Machine-learning estimates, not calculations

- ZnO, migration of the titanium interstitial, +4 charge state: surrogate HSE migration barrier 1.48 eV
- HfZrO₄ [Pc], migration of the arsenic interstitial, ordered ferroelectric, +1 charge state: surrogate r²SCAN migration barrier 1.29 eV
- MgO [Fm-3m], P migration by the interstitial mechanism, rock-salt, charge +5: estimated r²SCAN migration barrier 3.33 eV
- TaC [Fm3̄m], diffusion of tantalum-site lanthanum via tantalum vacancies, rock-salt: ML-predicted r²SCAN migration barrier 4.97 eV